Estimated by a model fitted to DFT

When a complex of Mo at a Ga site and substitutional Sn on the Ga sublattice in hexagonal GaN is calculated with ML-HSE06 (remark: shallow levels aren't counted), the +4/+3 transition level relative to the CBM (downward) is 2.91 eV. When Be on Zr's site next to W on Zr's site in monoclinic ZrO2 is calculated with ML-predicted HSE06, the energy gain upon Be_Zr(-2) + W_Zr(-1) → Be_Zr–W_Zr(-3) is -0.14 eV. When the B_C-Co_C pair in 4H-SiC is calculated with estimated HSE06 (remark: shallow levels aren't counted), the energy of the +2/+1 transition above the valence band top is 0.78 eV. We ran surrogate HSE06 on iron substituting for boron beside carbon substituting for boron in cubic BN and found that its binding energy (Fermi level at mid-gap) is 0.3 eV. We ran ML-predicted HSE06 on the interstitial Re atom carrying total charge +3 in C (Fd-3m) (diamond-cubic) and found that its long-range migration barrier is 3.01 eV. We ran ML-estimated HSE06 on the Li_i defect in the first coordination shell of Be at an interstitial site in monoclinic Ga2O3 and found that its binding energy of the +1 complex is 0.31 eV. We ran ML-HSE06 on Re on Hf's site next to interstitial H in monoclinic HfO2 (P21/c) and found that its binding energy when E_F lies at mid-gap is -0.15 eV. We ran estimated HSE06 on F substituting for O next to Sc on the Ti site in rutile TiO2 (P42/mnm) and found that its binding energy (attraction positive) for F_O(+1) + Sc_Ti(+1) → F_O–Sc_Ti(+2) is 0.12 eV. We ran ML-estimated HSE06 on W substituting for Al beside Hf substituting for Al in wurtzite AlN (P63mc) (remark: shallow levels aren't counted) and found that its transition level above valence band (+3/+2) is 1.83 eV. When the nearest-neighbour configuration of substitutional Ag on the Si site and Cu at an interstitial site in diamond cubic Si is calculated with ML-estimated HSE06, the binding energy with pair and constituents neutral is 1.23 eV. When the N_O-Sn_Al complex in corundum (Al2O3) is calculated with ML-HSE06 (remark: shallow levels aren't counted), the transition level above valence band (+1/0) is 1.99 eV. When the +2 state of the Se interstitial in GeO2 (P42/mnm) (rutile) is calculated with surrogate r2SCAN, the hopping barrier for long-range diffusion is 1.28 eV. We ran estimated HSE06 on C on La's site next to interstitial O in hexagonal La2O3 (P-3m1) (remark: shallow levels aren't counted) and found that its thermodynamic -1/-3 level above the valence band is 4.27 eV. When substitutional phosphorus on the zirconium sublattice beside substitutional nitrogen on the oxygen sublattice in HfZrO4 (Pc) (an ordered alloy) is calculated with estimated HSE06, the fixed-charge binding energy (q = +2) is 1.23 eV. We ran estimated HSE06 on Zn at a site normally held by Si in the first coordination shell of the P-on-Si substitution in α-quartz SiO2 and found that its Fermi-level-dependent binding energy at the conduction band's bottom is -0.52 eV. When the +2 state of Zr in interstitial configuration in wurtzite ZnO is calculated with estimated r2SCAN, the migration barrier is 1.14 eV. When the Ca_Ga substitutional defect as a nearest neighbour of the In monovacancy in CuAu-I ordered InGaAs2 (P-4m2) (an ordered alloy) is calculated with ML-predicted HSE06, the binding energy (Fermi level at the valence band's top) is 1.05 eV. We ran surrogate HSE06 on one Ge atom in place of a host Zn atom next to the Y_Zn substitutional defect in zinc-blende ZnSe and found that its binding energy of the neutral pair is 0.23 eV.